ZrNi₄N (space group P6/mmm, No. 191) by ML-DFT (r2SCAN) => −Re(ε)/Im(ε) at a wavelength of 633 nm 0.1
Ga7Ru3Rh7O11 (space group P3) by ML-DFT (r2SCAN) => −Re(ε)/Im(ε) at a wavelength of 633 nm 0.1